# Approximate values from a learned model for known or invented materials (not calculations)

We ran ML-r2SCAN on the (100) face of Ca7Y23O40 (space group C2/m) and found that its energy of hydrogen adsorption with the regularized-restored SCAN (r²SCAN) functional is -0.89 eV. We ran an ML model of the study of adsorption in HSE06+D4 (starting from r2SCAN's structures) on the (0001) face of Ti28Au12Si2B21 (space group P-3) and found that its energy of adsorption of hydrogen from D4-corrected HSE06 is -0.50 eV. When the (21-31) face of CaHf8O17 (space group R3) is calculated with ML-RPBE, the OH adsorption energy using the revised PBE functional of Hammer, Hansen and Nørskov is 1.32 eV. We ran ML-r2SCAN on the (211) surface of AuSi (space group Imma) and found that its energy of fluorine adsorption with the regularized-restored SCAN (r²SCAN) functional is -1.33 eV. We ran an ML model of the study of adsorption in HSE06+D4 (starting from r2SCAN+rVV10's structures) on the (111) face of CrAl3 (space group Pm-3m) and found that its energy of adsorption of sulfur from D4-corrected HSE06 is -1.66 eV. We ran ML-r2SCAN on the (10-11) face of SrTh4Se8 (space group R-3m) and found that its energy of hydrogen adsorption with the regularized-restored SCAN (r²SCAN) functional is -0.33 eV. We ran ML-RPBE on the (101) face of PuReB2 (space group Pnma) and found that its OH adsorption energy using the revised PBE functional of Hammer, Hansen and Nørskov is -1.48 eV. We ran ML-RPBE on the (1-12) face of Nb3Cu2Sn2MoS10 (space group P-1) and found that its OH adsorption energy using the revised PBE functional of Hammer, Hansen and Nørskov is -0.02 eV. We ran ML-r2SCAN on the (001) surface of Rb3Sc8S12 (space group P2/m) and found that its energy of oxygen adsorption with the regularized-restored SCAN (r²SCAN) functional is -0.35 eV. When the (0001) surface of Be3FO4 (space group R3) is calculated with an ML model of the study of adsorption in HSE06+D4 (starting from r2SCAN+rVV10's structures), the energy of adsorption of hydrogen from D4-corrected HSE06 is -1.38 eV. When the (102) surface of GdO (space group P4/mmm) is calculated with an ML model of the study of adsorption in HSE06+D4 (starting from r2SCAN's structures), the ΔE_ads(H2O) at the HSE06-D4 level is -1.06 eV. We ran ML-r2SCAN on the (001) face of Li2Al5Cu3N5 (space group P-1) and found that its energy of chlorine adsorption with the regularized-restored SCAN (r²SCAN) functional is -1.69 eV.